- hexagonal LaGa<sub>2</sub>(0001)/cubic BaZrO<sub>3</sub>(100) Schottky contact, fit 2: ML-r2SCAN+rVV10 with HSE06 band edges (remark: this method failed a lab check) electron injection barrier 0.36 eV
- ZnBi2Te4 in Fd-3m: ML-r2SCAN meta-GGA average electron effective mass 0.151 m0